ML-r2SCAN shifted to the HSE06 gap gives Cd2Sb2O7 [P3121] a refractive index at 589 nm (across c) of 2.04.